Predictions of a model fitted to DFT.

We ran ML-r2SCAN on CaGaF5 (space group C2/c) and found that its electronic dielectric constant is 2.0.
We ran ML-r2SCAN+rVV10 on Ti(H2VO4)(VO4)·2H2O (space group P21) and found that its hole eff. mass is 8 mₑ.
When monolayer PtSe2 on Sc(0001) is calculated with ML-r2SCAN+rVV10, the unrelaxed separation energy per unit area is 3.8 J/m².
When In₂GaHg₃WCl₁₁ (space group P-1) is calculated with ML-r2SCAN+rVV10, the formation energy per atom is -1.0 eV/atom.
When TiB₂O₅ (space group R3) is calculated with ML-r2SCAN, quasi-harmonic to first order, the mean linear thermal expansion coefficient at room temperature from r2SCAN is 7 ppm/°C.
We ran ML-r2SCAN+rVV10 on amorphous germanium-tellurium-selenium (56 at.% Ge, 17 at.% Te and 27 at.% Se) (remark: a learned potential made the glass) and found that its formation energy is 0.0 eV/atom.
We ran ML-r2SCAN on TaAl2B2 (space group P4/mbm) and found that its intraband plasma frequency is 5.3 eV.
We ran ML-r2SCAN+rVV10 on the (111) surface of Zn (zinc) (space group Fm-3m) and found that its work function is 4.3 eV.
We ran ML-r2SCAN+U+rVV10 on RbKBeCl₄ (space group P2₁) and found that its predicted energy band gap is 6.0 eV.
When tetragonal CuAlS₂ (110)/cubic ScPtSb (100) is calculated with ML-r2SCAN+rVV10 (remark: this method failed a lab check), the work of separation is 0.9 J/m².
When a Zn₀.₄₃₇₅Mg₀.₅₆₂₅Se₀.₄₃₇₅Te₀.₅₆₂₅/Zn₀.₀₆₂₅Mg₀.₉₃₇₅S₀.₄₃₇₅Te₀.₅₆₂₅ heterostructure, strained to GaSb (001) is calculated with ML-HSE06+SOC (remark: this method failed a lab check), the barrier height for electrons going from Zn₀.₄₃₇₅Mg₀.₅₆₂₅Se₀.₄₃₇₅Te₀.₅₆₂₅ to Zn₀.₀₆₂₅Mg₀.₉₃₇₅S₀.₄₃₇₅Te₀.₅₆₂₅ is 0.2 eV.
When Cu(111) on B-ended YB2(0001) (aluminium diboride structure) is calculated with ML-r2SCAN+rVV10 (remark: this method failed a lab check), the work of separation is 4.3 J/m².